Learned estimates of DFT results for materials that may not exist (not simulated directly):

According to ML-r2SCAN+rVV10 with HSE06 band edges, N on S's site in Pt16Sn15S17 (R3) (in the growth that favours it most) (remark: further charges may be stable) has a defect formation energy E^f for a mid-gap Fermi level of 3.12 eV. At the ML-r2SCAN+rVV10 with HSE06 band edges level, the Te_S defect in AgPS (Pca21) (at the chemical potential limit most favorable to the defect) (remark: further charges may be stable) shows a defect formation energy E^f for a mid-gap Fermi level of 0.26 eV. At the ML-r2SCAN+rVV10 with HSE06 band edges level, Li on Zn's site in PbMg23Zn8S32 (P-42m) (in the growth that favours it most) (remark: further charges may be stable) shows a defect formation energy E^f for a mid-gap Fermi level of -0.20 eV. According to ML-r2SCAN+rVV10 with HSE06 band edges, the Zn_Cd defect in MgCd7Te8 (F-43m) (at the chemical potential limit most favorable to the defect) (remark: further charges may be stable) has a defect formation energy E^f for a mid-gap Fermi level of 0.04 eV. According to ML-r2SCAN with HSE06 band edges, the Zr_Te defect in Zr(TeO3)2 (P21) (at the chemical potential limit most favorable to the defect) (remark: further charges may be stable) has a defect formation energy E^f for a mid-gap Fermi level of 2.03 eV. According to ML-r2SCAN with HSE06 band edges, Cl on F's site in Ba2SeF2 (I4/mmm) (in the growth that favours it most) (remark: further charges may be stable) has a defect formation energy E^f for a mid-gap Fermi level of 1.36 eV. According to an ML model of the study of a defect (r2SCAN, against HSE06's band edges), the F_O defect in Nd2Si2O7 (P41212) (remark: further charges may be stable) has a defect formation enthalpy at mid-gap EF under the growth conditions most favourable to the defect of -0.14 eV. According to ML-r2SCAN with HSE06 band edges, the Vac_Ta defect in ScTaO4 (Cmcm) (at the chemical potential limit most favorable to the defect) (remark: further charges may be stable) has a defect formation energy E^f for a mid-gap Fermi level of 6.02 eV.